Estimates, from a fitted model

For each compound: ML-estimated a lattice parameter [Å]; ML-estimated average atomic volume [Å³]
Ta2Ge (I4/mcm): 6.5 16.65
Cs2NaTbBr6 (Fm-3m): 11.2 36.3
tungsten difluoride dioxide (WO2F2) (R-3m): 4.99 14.09
CsCo3H6Se2O14 (R-3m): 6.8 11.30
CaZn3Pd2 (P6/mmm): 5.82 17.48
Ru5Ge3 (P6_3/mcm): 7.2 14.05
Sr4Mn3V3O15 (P6_3/m): 7.8 13.53
Ba3Sb2 (P-3m1): 7.6 42.5